Rough figures, taken from calculations and perturbed at random

polar orthorhombic HfO2 (space group No. 29), Sr–Al complex (Sr(Hf)–Al(Hf))
functional: approximate HSE06
remark: the host may rearrange around Al_Hf–Sr_Hf(0)
binding energy (positive if they attract) (between neutral defects): 1.17 eV

4H-SiC, silicon divacancy (V(Si)–V(Si))
functional: approximate HSE06
remark: v_Si–v_Si(-2) can rearrange into a lower defect; v_Si–v_Si(-3) can rearrange into a lower defect; the host may rearrange around v_Si–v_Si(-3)
transition level above valence band (-2/-3): 2.71 eV